A neutral Bi vacancy in BiP [P2/m] (Bi-rich) was studied in ML-r2SCAN, where its defect formation energy equals 1.34 eV. A neutral C vacancy in Zr4TlC3 [R-3m] (C-rich) was studied in ML-r2SCAN, where its defect formation energy equals 2.51 eV. Neutral V_{O} in Hf4Ti3Zn8SnO24 [#14] (O-rich chemical potentials) was studied in ML-r2SCAN, where its defect formation energy equals 4.43 eV. Within ML-r2SCAN, neutral V_{Sb} in barium iron antimonide BaFe2Sb2 [#139] (Sb-rich chemical potentials) is found to have a defect formation energy of 2.80 eV. Within ML-r2SCAN, neutral V_{S} in tin manganese sulfide SnMnS2 [#122] (S-rich chemical potentials) is found to have a defect formation energy of 2.67 eV. Neutral V_{Zn} in intermetallic Zr2ZnAl [#65] (Zn-rich chemical potentials) was studied in ML-r2SCAN, where its defect formation energy equals 1.99 eV. Neutral V_{Tc} in strontium titanium technetium oxide Sr8Ti5Tc3O24 [#47] (Tc-rich chemical potentials) was studied in ML-r²SCAN+U, where its defect formation energy equals 5.12 eV. Neutral V_{O} in tin holmium zirconium oxide SnHo2ZrO7 [#40] (O-rich chemical potentials) was studied in ML-r2SCAN, where its defect formation energy equals 4.11 eV. A neutral O vacancy in Cu2ScAlO4 [C2/c] (O-rich) was studied in ML-r2SCAN, where its defect formation energy equals 5.38 eV. Within ML-r2SCAN, neutral V_{O} in molybdenum oxide MoO3 [#167] (O-rich chemical potentials) is found to have a defect formation energy of 1.98 eV. Neutral V_{In} in silver indium selenide AgInSe2 [#166] (In-rich chemical potentials) was studied in ML-r²SCAN+rVV10, where its defect formation energy equals 2.56 eV. Within ML-r2SCAN, neutral V_{C} in SiBCP [#160] (C-rich chemical potentials) is found to have a defect formation energy of 3.61 eV.